Machine-learning estimates, not calculations

- cubic TaC(100)/rhombohedral BaSiF<sub>6</sub>(11-20) stack: ML-estimated r2SCAN+rVV10 (remark: this method failed a lab check: work of separation) ideal work of separation (W<sub>sep</sub>) 0.53 J m⁻²
- hexagonal AlN(0001)A/rhombohedral Cs<sub>2</sub>O(0001) stack: ML-estimated r2SCAN+rVV10 ideal work of separation (W<sub>sep</sub>) 0.67 J m⁻²
- Pm-3m VIr3(111) on Fddd TiSi2(001): ML-estimated r2SCAN+rVV10 ideal work of separation (W<sub>sep</sub>) 5.3 J m⁻²
- I4/mmm TiH2(101) on Pm-3m FeCo(110): ML-estimated r2SCAN+rVV10 ideal work of separation (W<sub>sep</sub>) 3.45 J m⁻²
- Td-TaIrTe<sub>4</sub>(001)/rhombohedral Bi<sub>2</sub>GeTe<sub>4</sub>(0001) stack: ML-estimated r2SCAN+rVV10 (remark: this method failed a lab check: work of separation) ideal work of separation (W<sub>sep</sub>) 0.26 J m⁻²
- La(001) on AlPO4(10−12) (berlinite structure): ML-estimated r2SCAN+rVV10 (remark: this method failed a lab check: a work of adhesion's change between two substrates) separation work 1.27 J m⁻²
- cubic HfB<sub>12</sub>(111)/tetragonal MoSi<sub>2</sub>(110) stack: ML-estimated r2SCAN+rVV10 ideal work of separation (W<sub>sep</sub>) 4.17 J m⁻²
- C2/m Nb2Se(001) on P-3m1 HfTe2(0001): ML-estimated r2SCAN+rVV10 ideal work of separation (W<sub>sep</sub>) 0.55 J m⁻²